Ga7AlAs8 (space group F-43m, #216), W_{Ga} defect, under the most favorable growth conditions for the defect / ML-r2SCAN with HSE06 band edges (remark: further charges may be stable) / defect formation enthalpy with the Fermi energy at midgap: 2.76 eV
CrOCl (space group Pmmn), interstitial O, in the growth that favours it most / ML-r2SCAN with HSE06 band edges (remark: further charges may be stable) / defect formation enthalpy with the Fermi energy at midgap: 2.84 eV
In2SiSe (space group I-42d, #122), Se_{i} defect, under the most favorable growth conditions for the defect / ML-r2SCAN with HSE06 band edges (remark: further charges may be stable) / defect formation enthalpy with the Fermi energy at midgap: 2.09 eV
CuSbS2 (space group Pnma), Lu on Sb's site, in the growth that favours it most / ML-r2SCAN+rVV10 with HSE06 band edges (remark: further charges may be stable) / defect formation enthalpy with the Fermi energy at midgap: 1.07 eV
RbRhF5 (space group Imma, #74), Rb_{i} defect, under the most favorable growth conditions for the defect / ML-r2SCAN with HSE06 band edges (remark: further charges may be stable) / defect formation enthalpy with the Fermi energy at midgap: 0.91 eV
Zn2TeS (space group Cm, #8), Sb_{Te} defect, under the most favorable growth conditions for the defect / ML-r2SCAN with HSE06 band edges (remark: further charges may be stable) / defect formation enthalpy with the Fermi energy at midgap: 0.45 eV
Ca12Al14O33 (space group I-4, #82), H_{i} defect / an ML model of the study of a defect (r2SCAN, against HSE06's band edges) (remark: further charges may be stable) / ΔE_f of the defect at midgap under optimal growth conditions for its formation: 0.26 eV
orthorhombic PbZrO3, Cl_{O} defect, under the most favorable growth conditions for the defect / ML-r2SCAN with HSE06 band edges (remark: further charges may be stable) / defect formation enthalpy with the Fermi energy at midgap: 1.87 eV
Ba3Sc4O9 (space group R-3m, #166), Zn_{Sc} defect, under the most favorable growth conditions for the defect / ML-r2SCAN with HSE06 band edges (remark: further charges may be stable) / defect formation enthalpy with the Fermi energy at midgap: -0.14 eV
In6S7 (space group P21/m, #11), P_{S} defect, under the most favorable growth conditions for the defect / ML-r2SCAN with HSE06 band edges (remark: further charges may be stable) / defect formation enthalpy with the Fermi energy at midgap: 0.56 eV
Y2TiO5 (space group Pnma), Al on Ti's site, in the growth that favours it most / ML-r2SCAN with HSE06 band edges (remark: further charges may be stable) / defect formation enthalpy with the Fermi energy at midgap: 0.04 eV
InP (space group F-43m, #216), Mg_{In} defect, under the most favorable growth conditions for the defect / ML-r2SCAN+rVV10 with HSE06 band edges (remark: further charges may be stable) / defect formation enthalpy with the Fermi energy at midgap: 0.46 eV
BaCO3 (space group Pmmn), Rb on Ba's site, in the growth that favours it most / ML-r2SCAN with HSE06 band edges (remark: further charges may be stable) / defect formation enthalpy with the Fermi energy at midgap: -1.19 eV
SrGa2S4 (space group Fddd, #70), S_{Ga} defect, under the most favorable growth conditions for the defect / ML-r2SCAN with HSE06 band edges (remark: further charges may be stable) / defect formation enthalpy with the Fermi energy at midgap: 2.03 eV
BeTe (space group P63mc, #186), N_{Te} defect, under the most favorable growth conditions for the defect / ML-r2SCAN with HSE06 band edges (remark: further charges may be stable) / defect formation enthalpy with the Fermi energy at midgap: 1.67 eV
Li2MoO3(TeO3) (space group P21/c, #14), O_{i} defect, under the most favorable growth conditions for the defect / ML-r2SCAN with HSE06 band edges (remark: further charges may be stable) / defect formation enthalpy with the Fermi energy at midgap: 2.36 eV